Estimates for ideal, clean interfaces

## tetragonal Co₂B(101)/hexagonal WC(112̄0)
ML-r²SCAN+rVV10 results
interfacial work of separation: 4.4 J/m²

## hexagonal Re(101̄1)/B35 CoSn(101̄0)
ML-r²SCAN+rVV10 results
interfacial work of separation: 4.39 J/m²

## monoclinic Pd₇Se₂(001)/cubic ZnTe(100)
ML-r²SCAN+rVV10 results
remark: this method failed a lab check: work of separation
interfacial work of separation: 1.23 J/m²

## SiO₂(001) [I4̄2d]/ferroelectric orthorhombic HfO₂(110)
ML-r²SCAN+rVV10 results
interfacial work of separation: 2.52 J/m²

## monoclinic NbTe₂(201̄)/rhombohedral MoS₂(0001)
ML-r²SCAN+rVV10 results
remark: this method failed a lab check: work of separation
interfacial work of separation: 0.28 J/m²

## rhombohedral Ba₂NF(011̄2)/CrVO4-type InVO₄(010)
ML-r²SCAN+rVV10 results
interfacial work of separation: 0.99 J/m²

## Hf(0001)/PbWO₄(001) stack
ML-r²SCAN+rVV10 results
remark: this method failed a lab check: a work of adhesion's change between two substrates
interfacial work of separation: 2.6 J/m²

## inverse perovskite Ti₃AlN(110)/B3 BeTe(110)
ML-r²SCAN+rVV10 results
remark: this method failed a lab check: work of separation
interfacial work of separation: 2.11 J/m²

## zircon-type CaCrO₄(100)/rhombohedral Ge₄As₂Te₇(0001)
ML-r²SCAN+rVV10 results
interfacial work of separation: 0.34 J/m²

## RuAl(110)/Ca-terminated CaZrO₃(010) stack
ML-r²SCAN+rVV10 results
remark: this method failed a lab check: a work of adhesion's change between two substrates
interfacial work of separation: 1.17 J/m²

## Zr(0001)/Ti-terminated Ti₂AlC(0001) stack
ML-r²SCAN+rVV10 results
remark: this method has passed no lab check, and failed one on pairs that react
interfacial work of separation: 4 J/m²

## tetragonal AgAlSe₂(101)/orthorhombic Ba₂ZnSb₂(110)
ML-r²SCAN+rVV10 results
interfacial work of separation: 0.68 J/m²